Machine-learning estimates, not calculations

## ZrH2 (101) [I4/mmm]/MgS (100) [Fm-3m] interface
ML-predicted r2SCAN+rVV10 results
remark: this method failed a lab check: work of separation
work of separation: 0.67 J/m²

## Zr (10-11) [P63/mmc]/RbH (110) [Fm-3m] interface
ML-predicted r2SCAN+rVV10 results
remark: this method failed a lab check: work of separation
work of separation: 1.19 J/m²

## TiSe (10-10) [P63/mmc]/Au (111) [Fm-3m] interface
ML-predicted r2SCAN+rVV10 results
work of separation: 1.19 J/m²

## Nb3Ge (111) [Pm-3n]/Ti3Se4 (10-10) [P63/m] interface
ML-predicted r2SCAN+rVV10 results
work of separation: 2.11 J/m²

## Ca4As2O (001) [I4/mmm]/InAs (110) [F-43m] interface
ML-predicted r2SCAN+rVV10 results
work of separation: 0.55 J/m²

## MnPt (101) [P4/mmm]/AlPO4 (10-10) [P3121] interface
ML-predicted r2SCAN+rVV10 results
remark: this method failed a lab check: work of separation
work of separation: 0.7 J/m²

## Zr(0001) on NaF(110) (rock salt structure)
ML-predicted r2SCAN+rVV10 results
remark: this method failed a lab check: a work of adhesion's change between two substrates
work of separation: 1.01 J/m²

## MoGe2 (101) [Pnma]/Pb (100) [Fm-3m] interface
ML-predicted r2SCAN+rVV10 results
work of separation: 1.65 J/m²

## TiN (100) [Fm-3m]/AgScO2 (01-12) [R-3m] interface
ML-predicted r2SCAN+rVV10 results
remark: this method failed a lab check: work of separation
work of separation: 1.24 J/m²

## Cr (111) [Im-3m]/LuPd (111) [Pm-3m] interface
ML-predicted r2SCAN+rVV10 results
work of separation: 2.96 J/m²

## CuAlSe2 (101) [I-42d]/Sr2TiO4 (110) [I4/mmm] interface
ML-predicted r2SCAN+rVV10 results
work of separation: 1.48 J/m²

## Sc2Te3 (001) [Fddd]/LiZnP (110) [F-43m] interface
ML-predicted r2SCAN+rVV10 results
work of separation: 1 J/m²

## P6/mmm TaB2(0001) on Fm-3m Al(110)
ML-predicted r2SCAN+rVV10 results
work of separation: 3.89 J/m²

## Ge (111) [Fd-3m]/K2PdCl6 (111) [Fm-3m] interface
ML-predicted r2SCAN+rVV10 results
work of separation: 0.98 J/m²

## W (100) [Im-3m]/MgCN2 (01-12) [R-3m] interface
ML-predicted r2SCAN+rVV10 results
remark: this method failed a lab check: work of separation
work of separation: 2.12 J/m²

## Pr (0001) [P63/mmc]/RuSi (100) [P213] interface
ML-predicted r2SCAN+rVV10 results
remark: this method failed a lab check: work of separation
work of separation: 3.51 J/m²

## I4/mcm Ta2B(001) on Im-3m Na(100)
ML-predicted r2SCAN+rVV10 results
work of separation: 1.33 J/m²

## P63/mcm Zr5Al3C(10-11) on I4/mmm ZrH2(112)
ML-predicted r2SCAN+rVV10 results
work of separation: 2.43 J/m²

## R-3m MoB2(10-11) on Fm-3m PbTe(100)
ML-predicted r2SCAN+rVV10 results
remark: this method failed a lab check: work of separation
work of separation: 1.87 J/m²

## TiSi2 (111) [Fddd]/RbSmS2 (11-20) [R-3m] interface
ML-predicted r2SCAN+rVV10 results
remark: this method failed a lab check: work of separation
work of separation: 0.84 J/m²

## FePt (101) [P4/mmm]/PrBr3 (11-20) [P63/m] interface
ML-predicted r2SCAN+rVV10 results
remark: this method failed a lab check: work of separation
work of separation: 0.57 J/m²

## R-3m LiPb(11-20) on R-3m KLaS2(10-14)
ML-predicted r2SCAN+rVV10 results
remark: this method failed a lab check: work of separation
work of separation: 0.48 J/m²

## Bi2Ir2O7 (100) [Fd-3m]/WB (001) [I41/amd] interface
ML-predicted r2SCAN+rVV10 results
work of separation: 2.35 J/m²

## Ti3AlN (110) [Pm-3m]/Ir (111) [Fm-3m] interface
ML-predicted r2SCAN+rVV10 results
work of separation: 5.81 J/m²

## Cu (111)/MgF2 (101)
ML-predicted r2SCAN+rVV10 results
remark: this method failed a lab check: a work of adhesion's change between two substrates
work of separation: 0.48 J/m²

## Pmmn Ag3Sn(100) on P-4m2 AlInAs2(100) [zincblende (110)]
ML-predicted r2SCAN+rVV10 results
remark: this method failed a lab check: work of separation
work of separation: 1.01 J/m²

## Pt (100) [Fm-3m]/Mo5Ge3 (110) [I4/mcm] interface
ML-predicted r2SCAN+rVV10 results
work of separation: 4.81 J/m²

## Cu2MgSiS4 (010) [Pmn21]/Cu3AsS4 (010) [Pmn21] interface
ML-predicted r2SCAN+rVV10 results
work of separation: 0.85 J/m²

## R-3 YI3(0001) on P-3m1 CaZn2As2(0001)
ML-predicted r2SCAN+rVV10 results
work of separation: 0.28 J/m²

## CuAl2 (101) [I4/mcm]/CrO2 (110) [P42/mnm] interface
ML-predicted r2SCAN+rVV10 results
work of separation: 2.32 J/m²

## NbIr3 (100) [Pm-3m]/LaZn (100) [Pm-3m] interface
ML-predicted r2SCAN+rVV10 results
work of separation: 4.55 J/m²

## Ti2C (110) [Fd-3m]/NbSe2 (0001) [P63/mmc] interface
ML-predicted r2SCAN+rVV10 results
work of separation: 2.68 J/m²